# A fitted model's guesses for materials that may not exist

VNi9Zn2 (space group P4/mmm); ML-DFT (r2SCAN); plasma energy 3.00 eV
Cs2TbYSe4 (space group P-1), (21-1) surface; ML-DFT (r2SCAN); surface formation energy 0.32 J/m^2
orthorhombic TlCuF₃ (space group P2₁2₁2, no. 18); ML-r2SCAN+rVV10; hole effective mass mh* 3.4 m0
monoclinic NaCdBSe₃ (space group Cc, no. 9); ML-r2SCAN+rVV10; formation energy -0.64 eV atom⁻¹
cubic Ru₂ZrGa (space group Fm3̄m, no. 225), (311) face; ML-RPBE; E_ads(C) from RPBE 1.08 eV
Th2Cu (space group I4/mcm), (211) surface; an ML model of the study of adsorption in HSE06+D4 (starting from r2SCAN's structures); hydrogen adsorption energy E_ads at the HSE06-D4 level -0.99 eV
cubic NiAl (111) on top of trigonal MgAl₂C₂ (101̄1); ML-r2SCAN+rVV10 with HSE06 band edges (remark: this method failed a lab check); n-type barrier height 1.53 eV
TiS2O8 (space group P-3m1); ML-r2SCAN+rVV10 (remark: without LO-TO splitting); highest optical phonon frequency at Γ 1368 cm^-1
monoclinic Cs₄Na₂InSb₂As (space group P2₁, no. 4); ML-r2SCAN+rVV10; electron effective mass m* 0.264 m0
monoclinic Mg₄Ta₂Al₇Ga₂Mo (space group P2₁/c, no. 14); ML-DFT (r2SCAN); incompressibility 101 GPa
tetragonal SrAc₆La (space group I4/mmm, no. 139); ML-DFT (r2SCAN); incompressibility 19.3 GPa
amorphous Fe77B12C11; ML-DFT (r2SCAN) (remark: a learned potential made the glass; the modulus is about 15% above a fully relaxed glass's); elastic modulus 175 GPa
cubic Ba₆Ca₈Sb₇As₂ (space group Im3̄m, no. 229); ML-r2SCAN+rVV10; estimated electronic band gap 0.00 eV
CsSc9Pd5S24 (space group P2/m); ML-r2SCAN+rVV10; formation energy -1.43 eV atom⁻¹
monoclinic KCo₅Se₈ (space group C2/m, no. 12), (100) face; ML-r2SCAN+D4; surface formation energy 0.48 J/m^2
hexagonal PtSb (101̄0) on top of tetragonal SrAu₂O₄ (112); ML-r2SCAN+rVV10 with HSE06 band edges (remark: this method failed a lab check); n-type barrier height 1.36 eV
Pa-3 PdSb2(111) on Fm-3m BaF2(111), fit 2; ML-r2SCAN+rVV10 with HSE06 band edges (remark: this method failed a lab check); n-type barrier height 3.40 eV
tetragonal La₂RhInSb₂ (space group I4̄2d, no. 122); ML-hybrid DFT (HSE06); estimated electronic band gap 0.21 eV
Ti₇₅Ca₁₁Si₁₀Nb₄ amorphous alloy; ML-DFT (r2SCAN) (remark: a learned potential made the glass); ΔEf 0.01 eV atom⁻¹
orthorhombic Ta₃N (space group Pnma, no. 62), (001) face; ML-DFT (r2SCAN); surface formation energy 2.94 J/m^2
GeS2 (space group P-3m1); ML-HSE06+D3 (remark: without LO-TO splitting); highest optical phonon frequency at Γ 397 cm^-1
KNb3O8 (space group P21/c); ML-hybrid DFT (HSE06); electronic contribution to the dielectric constant 4.05
In (001)/1L BiOCl junction; ML-r2SCAN+rVV10; unrelaxed work of separation W_sep 0.27 J/m^2
tetragonal Fr₂ZnF₅ (space group P4/mmm, no. 123); ML-DFT (r2SCAN); shear modulus of elasticity 13.1 GPa